Cd8GeS16Sn3 (Pbcn) was studied in ML-HSEsol (remark: without LO-TO splitting), where its highest optical phonon frequency at Γ equals 406 1/cm.
Within ML-r²SCAN+U, Ba6Fe4O15Y2 (P2/c) (remark: without LO-TO splitting) is found to have a highest optical phonon frequency at Γ of 764 1/cm.
LuAl3O6 (Pca21) was studied in ML-r2SCAN meta-GGA (remark: without LO-TO splitting), where its highest optical phonon frequency at Γ equals 872 1/cm.
Within ML-r2SCAN meta-GGA, Lu2S4Sr (Pnma) (remark: without LO-TO splitting) is found to have a highest optical phonon frequency at Γ of 343 1/cm.
LuSc3Nb12O36 (P21/m) was studied in ML-r2SCAN meta-GGA (remark: without LO-TO splitting), where its highest optical phonon frequency at Γ equals 918 1/cm.
Ca2HfS5Zn (Cmc21) was studied in ML-r2SCAN meta-GGA (remark: without LO-TO splitting), where its highest optical phonon frequency at Γ equals 379 1/cm.
Within ML-r²SCAN+U, CrCuF6Tl (C2/c) (remark: without LO-TO splitting) is found to have a highest optical phonon frequency at Γ of 555 1/cm.
CaIrBr6 (C2/c) was studied in ML-r²SCAN+rVV10 (remark: without LO-TO splitting), where its highest optical phonon frequency at Γ equals 254 1/cm.
Within ML-r²SCAN+rVV10, InS6Sc3 (Fdd2) (remark: without LO-TO splitting) is found to have a highest optical phonon frequency at Γ of 371 1/cm.
RhSbTe (P21/c) was studied in ML-r2SCAN meta-GGA (remark: without LO-TO splitting), where its highest optical phonon frequency at Γ equals 225 1/cm.
Within ML-r2SCAN meta-GGA, Ca3Sn2Sr (P21) (remark: without LO-TO splitting) is found to have a highest optical phonon frequency at Γ of 197 1/cm.
Y2AlZnIn16Ni2 (Ima2) was studied in ML-r2SCAN meta-GGA (remark: without LO-TO splitting), where its highest optical phonon frequency at Γ equals 238 1/cm.
Pt3Sb4Zr3 (I-43d) was studied in ML-r2SCAN meta-GGA (remark: without LO-TO splitting), where its highest optical phonon frequency at Γ equals 215 1/cm.
Bi2BrHoO4 (P21) was studied in ML-r2SCAN meta-GGA (remark: without LO-TO splitting), where its highest optical phonon frequency at Γ equals 578 1/cm.
Within ML-r2SCAN meta-GGA, AlH24Ir2MgReY4 (R3m) (remark: without LO-TO splitting) is found to have a highest optical phonon frequency at Γ of 2200 1/cm.
Within ML-PBEsol+U, Ga2Mn2O7 (Fd-3m) (remark: without LO-TO splitting) is found to have a highest optical phonon frequency at Γ of 766 1/cm.
Mg6O4S8Sn3 (P-1) was studied in ML-r2SCAN meta-GGA (remark: without LO-TO splitting), where its highest optical phonon frequency at Γ equals 609 1/cm.
O5Si2Sr (Cmce) was studied in ML-r2SCAN meta-GGA (remark: without LO-TO splitting), where its highest optical phonon frequency at Γ equals 1070 1/cm.
KNiPO4 (R-3) was studied in ML-r²SCAN+U (remark: without LO-TO splitting), where its highest optical phonon frequency at Γ equals 1123 1/cm.
AlAs4GaIn2 (Pc) was studied in ML-r2SCAN meta-GGA (remark: without LO-TO splitting), where its highest optical phonon frequency at Γ equals 339 1/cm.
Within ML-r2SCAN meta-GGA, Ga11In12P23Si2 (Pm) (remark: without LO-TO splitting) is found to have a highest optical phonon frequency at Γ of 405 1/cm.
Within ML-r2SCAN meta-GGA, LiH (I-4m2) (remark: without LO-TO splitting) is found to have a highest optical phonon frequency at Γ of 895 1/cm.
Within ML-r2SCAN meta-GGA, CsCaWReO8 (P2/c) (remark: without LO-TO splitting) is found to have a highest optical phonon frequency at Γ of 977 1/cm.
O4PbSb2 (P42/mbc) was studied in ML-r2SCAN meta-GGA (remark: without LO-TO splitting), where its highest optical phonon frequency at Γ equals 674 1/cm.
Within ML-r²SCAN+rVV10, AcIrSe3 (Ima2) (remark: without LO-TO splitting) is found to have a highest optical phonon frequency at Γ of 250 1/cm.
B3Ca2Fe2N6 (P-1) was studied in ML-r2SCAN meta-GGA (remark: without LO-TO splitting), where its highest optical phonon frequency at Γ equals 1529 1/cm.
Within ML-r²SCAN+rVV10, S3TeTh2 (Pbca) (remark: without LO-TO splitting) is found to have a highest optical phonon frequency at Γ of 327 1/cm.
Ca3B2N4 (P212121) was studied in ML-r2SCAN meta-GGA (remark: without LO-TO splitting), where its highest optical phonon frequency at Γ equals 1746 1/cm.
Within ML-r²SCAN+rVV10, Bi2Sb4SnZn (I-42m) (remark: without LO-TO splitting) is found to have a highest optical phonon frequency at Γ of 181 1/cm.
Within ML-r2SCAN meta-GGA, AlSnSrZn (Cm) (remark: without LO-TO splitting) is found to have a highest optical phonon frequency at Γ of 279 1/cm.
Within ML-r2SCAN meta-GGA, Ni2CaO3 (P-3m1) (remark: without LO-TO splitting) is found to have a highest optical phonon frequency at Γ of 549 1/cm.
BiSSbSe2 (C2/m) was studied in ML-HSE06+D3 (remark: without LO-TO splitting), where its highest optical phonon frequency at Γ equals 283 1/cm.